Learned estimates of DFT results for possibly hypothetical materials (not simulated directly):

Q: What does ML-r2SCAN+rVV10 with HSE06 band edges give for the Rh (001)/rock salt-structured MgO (110) interface?
A: The barrier height ΦBn is 3.37 eV.

Task: estimate the ML-r2SCAN+rVV10 result for (Ta2O5)0.351(GeO2)0.324(HfO2)0.324 glass (remark: a learned potential made the glass).
Answer: mass density 7.07 g cm⁻³

Q: What does ML-DFT (r2SCAN) give for an isolated Si solute atom in face-centered cubic Al?
A: The ΔH_sol (elemental solute reference) is 0.66 eV.

Task: estimate the ML-DFT (r2SCAN) result for an isolated Ga solute atom in Co [Fm-3m].
Answer: ΔH_sol (elemental solute reference) -0.52 eV